At the ML-r²SCAN level, amorphous Sb57Sc25La14Ti4 oxide (remark: a learned potential made the glass) shows a predicted band gap Eg including band-tail states of 3.05 eV.

At the ML-r²SCAN level, Na2TeMoO7 (space group I-4) shows a predicted energy band gap of 3.44 eV.

At the ML-r²SCAN level, orthorhombic Au5Ga6O12 (space group Pmmm) shows a shear modulus of elasticity of 61 GPa.

At the ML-r²SCAN+U, with HSE06's ε∞ level, CaNiSi2O6 clinopyroxene shows a static relative permittivity of 8.0.